These calculated values have been blurred a little, so none is exact

monoclinic HfO2, Si on the Hf sublattice directly beside Si on the Hf sublattice by approximate HSE06 (remark: some electrons of Si_Hf–Si_Hf(-4) may be the host's own; Si_Hf–Si_Hf(-4) may not be converged) → transition level above valence band (-2/-4) 5.81 eV
4H-SiC, C substituting for Si and one C atom in place of a host Si atom side by side by approximate HSE06 → transition level above valence band (+1/0) 0.13 eV